{"compound": "Nb3Ir7", "space_group": "C2/m", "method": "ML-r2SCAN meta-GGA", "interband ε2 (3 eV)": 34.2}